Machine-learning estimates, not calculations

surrogate r2SCAN+rVV10 run on P-3m1 NiTe2(0001) on P-3m1 AgScSe2(0001) (remark: this method failed a lab check: work of separation) finished: ideal work of separation (W_sep) = 0.84 J m⁻²
surrogate r2SCAN+rVV10 run on Fm-3m Co (111) grown on Fm-3m YH2 (111) finished: ideal work of separation (W_sep) = 2.39 J m⁻²
surrogate r2SCAN+rVV10 run on I4/mmm Na2HgO2 (001) grown on R-3m KBiS2 (11-20) finished: ideal work of separation (W_sep) = 0.33 J m⁻²
surrogate r2SCAN+rVV10 run on Fm-3m NbN (100) grown on Fm-3m ThSe (100) finished: ideal work of separation (W_sep) = 1.28 J m⁻²
surrogate r2SCAN+rVV10 run on Fm-3m Pt(100) on C2/c Cu6Sn5(001) finished: ideal work of separation (W_sep) = 3.71 J m⁻²
surrogate r2SCAN+rVV10 run on I41md NbP (103) grown on Pnma Ca2Si (100) (remark: this method failed a lab check: work of separation) finished: ideal work of separation (W_sep) = 1.4 J m⁻²
surrogate r2SCAN+rVV10 run on P4/nmm SmSF (001) grown on I-42d ZnSnP2 (100) finished: ideal work of separation (W_sep) = 0.57 J m⁻²
surrogate r2SCAN+rVV10 run on Cmcm Zr3AlN (021) grown on Pm-3m TmAu (100) finished: ideal work of separation (W_sep) = 3.3 J m⁻²